Rough figures, taken from calculations and perturbed at random

## monoclinic HfO2 (P21/c), one N atom in place of a host O atom adjacent to one Ca atom in place of a host Hf atom
approximate HSE06 results
binding energy evaluated at the conduction band's bottom: -1.1 eV